Surrogate-model predictions for real and hypothetical materials (not simulated directly):

| Formula | Symmetry | Case | Method | Remark | Result |
|---|---|---|---|---|---|
| ZnGa2SiAs4 | I-42m | Li on Zn's site, in the growth that favours it most | ML-r2SCAN with HSE06 band edges | further charges may be stable | E_form (EF at midgap) 0.11 eV |
| As2CaGa2 | #10 | Ca vacancy defect, in the growth that favours it most | ML-r2SCAN with HSE06 band edges | further charges may be stable | E_form (EF at midgap) -0.13 eV |
| Lu2Sc2Se3Te3 | #12 | interstitial H atom | an ML model of the study of a defect (r2SCAN+rVV10, against HSE06's band edges) | further charges may be stable | formation energy of the defect with the Fermi level at mid-gap, under growth conditions that favour it 1.58 eV |
| GeO4Ti | #65 | O self-interstitial | an ML model of the study of a defect (r2SCAN, against HSE06's band edges) | further charges may be stable | formation energy of the defect with the Fermi level at mid-gap, under growth conditions that favour it 3.90 eV |
| O6RhSr2Ta | #87 | La at the Sr position, in the growth that favours it most | ML-r2SCAN with HSE06 band edges | further charges may be stable | E_form (EF at midgap) 0.31 eV |
| DyO2Rb | #166 | Pr at the Dy position, in the growth that favours it most | ML-r2SCAN with HSE06 band edges | further charges may be stable | E_form (EF at midgap) 0.09 eV |
| Ge2Hf5O20Si3 | #141 | interstitial Ni atom | an ML model of the study of a defect (r2SCAN, against HSE06's band edges) | further charges may be stable | formation energy of the defect with the Fermi level at mid-gap, under growth conditions that favour it 3.22 eV |
| Na3OSb | #4 | interstitial F atom | an ML model of the study of a defect (r2SCAN+rVV10, against HSE06's band edges) | further charges may be stable | formation energy of the defect with the Fermi level at mid-gap, under growth conditions that favour it 0.63 eV |
| polar orthorhombic O2Zr | - | O vacancy defect, in the growth that favours it most | ML-r2SCAN with HSE06 band edges | further charges may be stable | E_form (EF at midgap) -0.98 eV |
| Ge | #227 | Sb on a lattice site, in the growth that favours it most | ML-r2SCAN with HSE06 band edges | further charges may be stable | E_form (EF at midgap) 0.58 eV |
| PbS | Fddd | Br on S's site, in the growth that favours it most | ML-r2SCAN+rVV10 with HSE06 band edges | further charges may be stable | E_form (EF at midgap) -0.17 eV |
| Cu2MgSnTe4 | I-42m | interstitial H, in the growth that favours it most | ML-r2SCAN+rVV10 with HSE06 band edges | further charges may be stable | E_form (EF at midgap) 1.74 eV |
| AsCeMg2NbO5 | #1 | As vacancy defect | an ML model of the study of a defect (r2SCAN, against HSE06's band edges) | further charges may be stable | formation energy of the defect with the Fermi level at mid-gap, under growth conditions that favour it 1.01 eV |
| Pb5S4Te | #87 | S self-interstitial, in the growth that favours it most | ML-r2SCAN+rVV10 with HSE06 band edges | further charges may be stable | E_form (EF at midgap) 1.32 eV |
| K4MgP14 | #1 | P-on-Mg antisite defect, in the growth that favours it most | ML-r2SCAN+rVV10 with HSE06 band edges | further charges may be stable | E_form (EF at midgap) 1.25 eV |
| InSiTe3 | #12 | N at the Te position, in the growth that favours it most | ML-r2SCAN+rVV10 with HSE06 band edges | further charges may be stable | E_form (EF at midgap) 3.26 eV |
| GeO8Zr3 | #2 | Cl at the O position, in the growth that favours it most | ML-r2SCAN with HSE06 band edges | further charges may be stable | E_form (EF at midgap) 1.95 eV |
| SrGaAlS4 | P4/nbm | Cr on Al's site, in the growth that favours it most | ML-r2SCAN with HSE06 band edges | further charges may be stable | E_form (EF at midgap) 1.01 eV |
| Ac2O7Si2 | #62 | interstitial Li atom | an ML model of the study of a defect (r2SCAN, against HSE06's band edges) | further charges may be stable | formation energy of the defect with the Fermi level at mid-gap, under growth conditions that favour it -0.46 eV |
| AsCu4KS4 | #4 | Cl at the S position, in the growth that favours it most | ML-r2SCAN with HSE06 band edges | further charges may be stable | E_form (EF at midgap) 1.24 eV |
| double perovskite MgO6Sr2W | #87 | Sr vacancy defect, in the growth that favours it most | ML-r2SCAN with HSE06 band edges | further charges may be stable | E_form (EF at midgap) 1.41 eV |
| Ba3BrInS4 | #140 | S-on-Br antisite defect, in the growth that favours it most | ML-r2SCAN+rVV10 with HSE06 band edges | further charges may be stable | E_form (EF at midgap) -0.18 eV |
| Sr2ScGaS5 | Cmc21 | Zn on Ga's site, in the growth that favours it most | ML-r2SCAN with HSE06 band edges | further charges may be stable | E_form (EF at midgap) 0.06 eV |
| AsLaOZn | #129 | Se at the As position, in the growth that favours it most | ML-r2SCAN with HSE06 band edges | further charges may be stable | E_form (EF at midgap) 0.41 eV |